ML-r2SCAN predicts that trigonal GaGe₂ [P3₁21, trigonal] has a bulk modulus of 64 GPa.